# Values estimated by a neural network for real and hypothetical materials

Within ML-r2SCAN, Nb$_{3}$Te on top of AlGaN$_{2}$ (10-10) is found to have an interfacial energy of 1.16 J/m².

A dilute Ag impurity in β-W was studied in ML-r2SCAN, where its solution energy E$_{sol}$ (elemental solute reference) equals 2.36 eV.

Within ML-HSE06, the N$_{\mathrm{Se}}$ defect in Sb$_{2}$TeSe$_{2}$ in R3m, no. 160 (remark: further charges may be stable) is found to have an E(0/-) - E$_{VBM}$ of 0.00 eV.

the (010) Ca$_{5}$Cu$_{2}$Bi$_{6}$ surface in Pbam, no. 55 was studied in ML-r2SCAN, where its vacuum work function equals 3.51 eV.

MoSi$_{2}$O$_{6}$ in C2/c, no. 15 was studied in ML-HSE06, where its optical permittivity ε$_{opt}$ equals 3.33.

Within ML-r²SCAN+U, K5NaNi5(V2O7)4 in P1 is found to have a ΔE$_{f}$ of -2.18 eV atom⁻¹.

Within ML-r2SCAN, the (01-12) Ti$_{2}$In surface in P-3m1, no. 164 is found to have a vacuum work function of 4.13 eV.

Co$_{2}$TaSi in Cmcm, no. 63 was studied in ML-r2SCAN, where its predicted band-gap energy equals 0.00 eV.

the Ir impurity in Pt at T = 750 K was studied in ML-r2SCAN, where its ΔG$_{seg}$ at grain boundaries equals 0.05 eV.

Within ML-r2SCAN, Sr30Sc3Rh3O40 in P-3 is found to have a ΔE$_{f}$ of -2.83 eV atom⁻¹.

Within ML-r²SCAN+rVV10 with HSE06 band edges, Pnma Nd$_{2}$S$_{3}$ (101) with a Fm-3m HfN (100) overlayer, fit 3 (remark: this method failed a lab check; 4f levels left out) is found to have a φ$_{Bn}$ of -0.24 eV.

amorphous Sc0.8Ta0.2O1.7 on monolayer MoSe2 was studied in ML-r²SCAN with hybrid band edges (remark: a learned potential made the glass; this method failed a lab check), where its electron barrier from MoSe$_{2}$ into Sc$_{0.8}$Ta$_{0.2}$O$_{1.7}$ equals 1.95 eV.

Rb$_{2}$AgSb in Cmcm, no. 63 was studied in ML-HSE06, where its predicted band-gap energy equals 1.76 eV.

MgZn2Ga2Ni5 in Pca21 was studied in ML-r2SCAN, where its ħω_p equals 4.86 eV.

The (100) surface of Ba3V2O7 in I4/mmm was studied in ML-r²SCAN+rVV10, where its surface formation energy equals 1.03 J/m².

Within ML-r2SCAN, V$_{7}$GaSn$_{8}$Pd$_{16}$ in R3, no. 146 is found to have a ΔE$_{f}$ of -0.37 eV atom⁻¹.

The (132) surface of RbPd5Se in Imm2 was studied in ML-r2SCAN, where its CO adsorption energy using the regularized-restored SCAN (r²SCAN) functional equals -2.32 eV.

Within ML-r²SCAN+rVV10 with HSE06 band edges, ZrC (100)/ML WSi$_{2}$N$_{4}$ (remark: this method failed a lab check) is found to have a φ$_{Bn}$ of 0.73 eV.

ScIn$_{3}$Se$_{6}$ in P-1, no. 2 was studied in ML-r²SCAN+rVV10 and HSE06, where its static dielectric constant ε$_{0}$ equals 17.6.

Within ML-r2SCAN, the P impurity in Ni at T = 700 K is found to have a ΔG$_{seg}$ at grain boundaries of -1.02 eV.

Pb(111) on YSi(111) (CrB structure) was studied in ML-r²SCAN+rVV10 (remark: this method failed a lab check), where its work of separation (WoS) equals 1.17 J/m².

R-3 CaSnF6(01-12) on I4/mmm K2HgO2(101) was studied in ML-r²SCAN+rVV10 (remark: this method failed a lab check), where its work of interfacial separation equals 0.32 J/m².

Within ML-r²SCAN with HSE06 band edges, the Sb$_{\mathrm{Sn}}$ defect in Be$_{2}$Sn$_{2}$As$_{3}$P in C2, no. 5 (remark: further charges may be stable) is found to have an E(+/0) - E$_{VBM}$ of 1.01 eV.

Within ML-r²SCAN+rVV10, the Ir (001)–B-terminated MoB$_{2}$ (0001) interface (remark: this method failed a lab check) is found to have a work of separation (WoS) of 5.00 J/m².

the (310) MgSn$_{2}$O$_{5}$ surface in Cc, no. 9 was studied in ML-r2SCAN, where its ionization potential (IP) equals 6.73 eV.

Y$_{2}$In on top of ZnSe (001) was studied in ML-r²SCAN with HSE06 band edges (remark: this method failed a lab check), where its φ$_{Bn}$ equals 0.39 eV.

Sr5Mg4V6O24 in I4122 was studied in ML-HSE06 (remark: without LO-TO splitting), where its highest-frequency Γ mode without LO–TO splitting equals 953 1/cm.

Within ML-r²SCAN+rVV10, Fr$_{2}$NaLaCl$_{6}$ in Fm-3m, no. 225 is found to have an electron effective mass m* of 12.1 m_0.

ZnBe$_{8}$P$_{6}$ in R-3m, no. 166 was studied in ML-HSE06, where its predicted band-gap energy equals 0.70 eV.

R-3m CdCl$_{2}$ (0001) with a Cmcm CrB (010) overlayer was studied in ML-r²SCAN+rVV10 with HSE06 band edges (remark: this method failed a lab check), where its φ$_{Bn}$ equals 0.41 eV.

Within ML-r²SCAN+D4, PtZn$_{3}$Te in R-3m, no. 166 is found to have a rigidity modulus of 18.0 GPa.

Within ML-r²SCAN+rVV10, In-Al-Sn-Mg-O glass (cation ratio In:Al:Sn:Mg = 52:21:22:5) (remark: a learned potential made the glass) is found to have a Young's modulus of elasticity of 119 GPa.